Estimates, from a fitted model

# ML-estimated thermal conductivity [W/(cm K)]; ML-estimated heat of formation [eV/atom]
Ni0.16Ba1.84SrWO6: 0.017 -2.91
AlSiSe3 [P-3]: 0.024 -0.78
CsLaTi2O6: 0.018 -3.33
Y2Si2Se7: 0.015 -1.27
FeNiO2: 0.11 -1.37
P0.9Ge0.1: 0.056 -0.06
Zr0.8Sn0.2S3: 0.028 -1.32
AsNiIn: 0.21 -0.29
TaNO3: 0.035 -1.85
SnGeTe3: 0.012 -0.19
Sr3Sn2S7: 0.011 -1.50
Cd0.39Ba0.61F2: 0.019 -3.49
NbCuTe2: 0.022 -0.43
CuOSeSr: 0.020 -1.63
V3AlO9: 0.036 -2.52
RbNi4Ag6F15: 0.011 -1.79
Ce4Mn2Bi5: 0.014 -0.80
Hg0.94Cd0.06O: 0.018 -0.52
RuSi0.6B0.4: 0.45 -0.54
KCsCl2: 0.014 -2.28
TbFe4Sb12: 0.015 -0.21
AlAgCd2Se4: 0.010 -0.70
LaGa3B4O12: 0.041 -2.71
Cs3ScS2Br8Cl6: 0.0051 -1.21
HgNbO3: 0.018 -2.11
Cr2F0.15S0.85O: 0.036 -1.43
BaReO3: 0.065 -2.37
KEr0.75Tb0.25S2 [R-3m]: 0.027 -2.15
Cu3NbS3.7Se0.3: 0.032 -0.70
TlAg3Se2: 0.0022 -0.20
P0.3Bi0.7Sb0.15: 0.027 0.01
YbAgSb2: 0.14 -0.62